Estimates for ideal, clean interfaces

{"compound": "I4/mmm WSi2(101) on P4/nbm BaAl2Te4(100)", "method": "ML-predicted r2SCAN+rVV10", "remark": "this method failed a lab check: work of separation", "ideal work of separation [J m⁻²]": 0.7}
{"compound": "Pm-3m Ti3AlN(110) on Pm-3m CuAu3(100)", "method": "ML-predicted r2SCAN+rVV10", "ideal work of separation [J m⁻²]": 4}
{"compound": "rhombohedral bismuth(0001) covered by kagome CoSn(0001)", "method": "ML-predicted r2SCAN+rVV10", "ideal work of separation [J m⁻²]": 1.4}
{"compound": "rhombohedral RbTmS2(10-11) covered by trigonal praseodymium oxyselenide (01-11)", "method": "ML-predicted r2SCAN+rVV10", "ideal work of separation [J m⁻²]": 0.8}
{"compound": "monoclinic niobium diarsenide (20-1) covered by cubic ScPt3(110)", "method": "ML-predicted r2SCAN+rVV10", "ideal work of separation [J m⁻²]": 3.1}
{"compound": "CuPd(110)/B-ended molybdenum diboride (0001) interface", "method": "ML-predicted r2SCAN+rVV10", "remark": "this method has passed no lab check, and failed one on pairs that react", "ideal work of separation [J m⁻²]": 3.6}
{"compound": "β-SiB3(100) covered by tetragonal praseodymium oxyiodide (001)", "method": "ML-predicted r2SCAN+rVV10", "ideal work of separation [J m⁻²]": 0.4}
{"compound": "α-Pt2Si(101) covered by trigonal silicon ditelluride (01-11)", "method": "ML-predicted r2SCAN+rVV10", "ideal work of separation [J m⁻²]": 1.3}
{"compound": "tetragonal tin dioxide (110) covered by cubic yttrium monoselenide (100)", "method": "ML-predicted r2SCAN+rVV10", "remark": "this method failed a lab check: work of separation", "ideal work of separation [J m⁻²]": 2.6}
{"compound": "rhombohedral NaInS2(10-14) covered by cubic iron rhodium (100)", "method": "ML-predicted r2SCAN+rVV10", "remark": "this method failed a lab check: work of separation", "ideal work of separation [J m⁻²]": 1.9}
{"compound": "tetragonal yttrium disilicide (103) covered by hexagonal palladium silicide (10-10)", "method": "ML-predicted r2SCAN+rVV10", "ideal work of separation [J m⁻²]": 2.6}
{"compound": "monoclinic lanthanum tantalate (001) covered by cubic TiIr3(110)", "method": "ML-predicted r2SCAN+rVV10", "remark": "this method failed a lab check: work of separation", "ideal work of separation [J m⁻²]": 2}
{"compound": "I41md TaAs(103) on P21/m TaS3(10-1)", "method": "ML-predicted r2SCAN+rVV10", "ideal work of separation [J m⁻²]": 0.5}
{"compound": "strontium(111)/dimolybdenum nitride (100) interface", "method": "ML-predicted r2SCAN+rVV10", "remark": "this method has passed no lab check, and failed one on pairs that react", "ideal work of separation [J m⁻²]": 1.8}
{"compound": "tetragonal TiAlN2(110) [rock salt (100)] covered by cubic scandium trialuminide (110)", "method": "ML-predicted r2SCAN+rVV10", "ideal work of separation [J m⁻²]": 1.4}
{"compound": "cubic LuNiSb(100) covered by hexagonal titanium diboride (10-12)", "method": "ML-predicted r2SCAN+rVV10", "remark": "this method failed a lab check: work of separation", "ideal work of separation [J m⁻²]": 3.1}
{"compound": "P6/mmm YSi2(10-11) on C2/c Pd5B2(201)", "method": "ML-predicted r2SCAN+rVV10", "ideal work of separation [J m⁻²]": 2.8}
{"compound": "B2 TbMg(100) covered by hexagonal titanium monoselenide (10-10)", "method": "ML-predicted r2SCAN+rVV10", "ideal work of separation [J m⁻²]": 2.1}
{"compound": "tetragonal molybdenum dioxide (100) covered by cubic BaMoO3(100)", "method": "ML-predicted r2SCAN+rVV10", "ideal work of separation [J m⁻²]": 1.8}
{"compound": "Fd-3m MgAl2O4(110) on Pnma GdScO3(100)", "method": "ML-predicted r2SCAN+rVV10", "ideal work of separation [J m⁻²]": 3}
{"compound": "monoclinic scandium tantalate (010) covered by rhombohedral iridium trifluoride (01-12)", "method": "ML-predicted r2SCAN+rVV10", "ideal work of separation [J m⁻²]": 1.7}
{"compound": "Fm-3m ZrB12(110) on F-43m CdSe(110)", "method": "ML-predicted r2SCAN+rVV10", "remark": "this method failed a lab check: work of separation", "ideal work of separation [J m⁻²]": 1.4}
{"compound": "cadmium(0001)/cobalt disilicide (111) interface", "method": "ML-predicted r2SCAN+rVV10", "remark": "this method has passed no lab check, and failed one on pairs that react", "ideal work of separation [J m⁻²]": 1.8}
{"compound": "cubic scandium oxide (110) covered by monoclinic zirconium tritelluride (001)", "method": "ML-predicted r2SCAN+rVV10", "remark": "this method failed a lab check: work of separation", "ideal work of separation [J m⁻²]": 0.5}